# Predictions of a model fitted to DFT for possibly hypothetical materials (not simulated directly)

[ML-r²SCAN] Zn2GaAsS2 [Cmc21]: hole effective mass mh* = 0.64 m_e
[ML-r²SCAN] Zr₂P [No. 189]: ρ(300 K) = 145 μΩ cm
[ML-r2SCAN with HSE06's shift] amorphous Ge20Ga9S38Te33 (remark: a learned potential made the glass; this method failed a lab check): predicted Tauc bandgap Eg = 0.92 eV
[ML-HSE06] NbKO₂F₂ [No. 57]: clamped-ion dielectric permittivity ε(∞) = 2.93
[ML-r²SCAN] (110)-oriented B₂VN₃ surface [No. 71]: work function Φ = 3.90 eV
[ML-r2SCAN, quasi-harmonic to first order] Cd₂₃Sr₄Ba₂ [No. 25]: average linear CTE at 300 K (r2SCAN) = 21.5 ppm/K
[ML-r2SCAN+rVV10] film of orthorhombic Pb₃O₄ (100) on wurtzite-derived Mg₂PN₃ (100) (remark: this method failed a lab check): ideal work of separation = 1.09 J/m²
[an ML model of the study of a defect (r2SCAN, against HSE06's band edges)] Mg2Sn3O8 [P63mc], interstitial Co (remark: further charges may be stable): mid-gap defect formation energy in the most favourable chemical-potential limit = -0.71 eV